Surrogate-model predictions

hafnium oxide [P2$_1$/c, #14], tungsten diffusing interstitially, monoclinic, q=+6 / ML-predicted DFT-HSE06 / migration barrier: 2.46 eV